A machine-learned model estimated all of the following values to approximate the stated functional; they are not calculations or measurements. Some random noise has been added.

If ML-predicted HSE06 is used for the defect in Si made by adding the vanadium interstitial to a vacancy with one Bi on neighbouring lattice sites (remark: all defects neutral), the resulting stepwise interstitial binding energy is 2.8 eV.
Evaluating the pair binding energy (energy of the isolated neutral defects minus that of the neutral pair) for a complex of one O atom in place of a host N atom and Ni at an interstitial site at nearest-neighbour separation in BN (P63/mmc) with ML-predicted HSE06 gives 1.77 eV.
In ML-predicted HSE06, the defect binding energy (pair and separate parts all uncharged, positive means bound) associated with the 1NN complex of interstitial C with Nb substituting for Mg in MgO (Fm-3m) is about 5.5 eV.
For one Ni atom in an interstitial position at the plane of contact between amorphous Ga2O3 and Si(001) (remark: an idealized interface; a learned potential made the glass), the ML-predicted r2SCAN segregation energy (minimum dopant energy over interface sites minus its energy within the semiconductor) is -0.07 eV.
ML-predicted r2SCAN puts the separation energy per unit area (after relaxation, impurity kept on the side that minimizes the energy) for Ru(0001) deposited over 12.1 O atoms per square nanometre on Ta2C(01-12) (anti-CdI2 structure) (remark: not checked against measurements) at 1.0 J/m².
For the relaxed work of separation of Pt(111)/corundum-type Al2O3(0001) with B impurities at 5.1e14 cm⁻² between film and substrate (remark: this method failed a lab check: a work of adhesion's change between two substrates), ML-predicted r2SCAN+rVV10 yields 2.54 J/m2.
[ML-predicted r2SCAN] The energy of segregation (dopant at the optimal interface site minus dopant in the semiconductor) for Ga occupying one Si site at the SiGe(110) face beneath a layer of Ir (remark: an idealized interface) is about -0.46 eV.
Checked the ML-predicted HSE06 defect binding energy (pair and separate parts all uncharged, positive means bound) for one Au atom in an interstitial position with an extra Zr atom between lattice sites as its nearest neighbour in Ge (Fd-3m) and got 1.3 eV.
Method: ML-predicted r2SCAN; property: energy of segregation (dopant at the optimal interface site minus dopant in the semiconductor); structure: one Mg atom in place of a host Si atom at the junction of Cr3Si and SiGe(001) (remark: an idealized interface); value: about -2.58 eV.
Note on one vanadium atom in an interstitial position and Cr substituting for Ti side by side in SrTiO3 (I4/mcm): pair binding energy (neutral charge states, negative if unbound) with ML-predicted HSE06 is 4.0 eV.
At the ML-predicted HSE06 level, the trapping energy (energy released when the neutral cluster binds one more neutral interstitial) for the Ag_i defect added to a single BiV defect in silicon is 3.6 eV.
Based on ML-predicted r2SCAN, the interfacial segregation energy (energy at the preferred interface site, taking the semiconductor interior as zero) for La2Ni3 (relaxed from COD 1540869) on Ge(110) with interstitial Al at the interface (remark: an idealized interface) is estimated at -2.7 eV.
For the work of separation (relaxed, with the impurity staying on whichever surface gives the lower energy) for Au(111) in contact with rutile-type SnO2(110) across an interface containing an amount of S equivalent to 0.50 ML (remark: not checked against measurements), the ML-predicted r2SCAN value is 0.1 J/m2.
ML-predicted r2SCAN predicts the energy of segregation (dopant at the optimal interface site minus dopant in the semiconductor) for Re (hcp) on Ge(110) with an extra Co atom between lattice sites at the interface (remark: an idealized interface) to be about -2.3 eV.
The ML-predicted r2SCAN interface segregation energy (lowest-energy interface site minus semiconductor bulk site) for an interstitial Na atom where ErSi meets Si(110) (remark: an idealized interface) is -0.27 eV.
